A fitted model's guesses for real and hypothetical materials.

[ML-DFT (r2SCAN)] (1 1 1)-oriented orthorhombic CCaMg3Th2 surface (space group Pmm2): work function Φ = 3.14 eV
[ML-DFT (r2SCAN)] (1 1 1)-oriented cubic ordered Mg0.5Zn0.5Mn surface (space group Fm-3m): work function Φ = 3.56 eV
[ML-DFT (r2SCAN)] (10-14)-oriented rhombohedral AlLaPt4Zn2 surface (space group R-3m): work function Φ = 3.94 eV
[ML-DFT (r2SCAN)] (1 1 0)-oriented orthorhombic Ge2Ti surface (space group Fddd): work function Φ = 4.44 eV
[ML-DFT (r2SCAN)] (2 0 1)-oriented tetragonal BiCrTi2 surface (space group P42/mmc): work function Φ = 3.83 eV
[ML-DFT (r2SCAN)] (1 1 2)-oriented tetragonal Ga4V2Yb surface (space group I4/mmm): work function Φ = 3.89 eV
[ML-DFT (r2SCAN)] (0001)-oriented hexagonal Ga3PtSr2 surface (space group P-6m2): work function Φ = 2.01 eV
[ML-DFT (r2SCAN)] (10-10)-oriented hexagonal AgRbSn3 surface (space group P63/m): work function Φ = 3.11 eV